Working with AgBiS2O8? Remember its ML-estimated volume per atom is 13.17 Å³ per atom.